Surrogate-model predictions for known or invented materials.

When CdSe(000-1) contacted by PtSn is calculated with ML-r2SCAN with HSE06 band edges (remark: this method failed a lab check), the electron barrier is 0.1 eV.
We ran ML-r²SCAN on Na3Sr2SbO6 (space group C2/m) and found that its energy of formation is -2.2 eV per atom.
When Y₂O₃-SiO₂-B₂O₃ glass (38.8 mol% Y₂O₃ and 5 mol% B₂O₃, balance SiO₂) is calculated with ML-r2SCAN with HSE06's shift (remark: a learned potential made the glass; this method failed a lab check), the predicted Tauc gap is 6.2 eV.
When monoclinic Ca₂Na₃PaTe₆ (space group C2/m, monoclinic) is calculated with ML-r2SCAN+rVV10, the predicted band gap is 1.4 eV.
When tetragonal AcKLiMo₄O₁₆Y (space group I-4, tetragonal) is calculated with ML-r2SCAN+rVV10, averaged at 300 K, the mean hole mass is 6 mₑ.
When Zr₃GeO₈(001) deposited on BaSnO₃(110) is calculated with ML-r2SCAN+rVV10 with HSE06 band edges, the valence offset (film less substrate) is -0.1 eV.
When monoclinic Ga₄Te₉Zn₃ (space group C2, monoclinic) is calculated with ML-r2SCAN+rVV10, the bulk modulus is 38 GPa.
When rhombohedral Zn₂SiO₄ (zinc silicate) (space group R-3, rhombohedral) is calculated with ML-r²SCAN, the mean linear thermal expansion at 300 K is 1 ppm/K.
We ran ML-HSE on orthorhombic F₅HgPb (space group Pca2₁, orthorhombic) and found that its predicted band gap is 2.4 eV.
We ran ML-RPBE on the (100) face of tetragonal Cr₅Ga₂Si (space group I4/mmm, tetragonal) and found that its adsorption energy of HCOO by RPBE is -2.0 eV.
We ran ML-r²SCAN on monoclinic FeScSi₂Ti (space group C2/m, monoclinic) and found that its resistivity at 300 K is 85 μΩ cm.
When Cs2GeF4 (space group Cmcm) is calculated with ML-r²SCAN, the mean electron mass is 0.9 electron masses.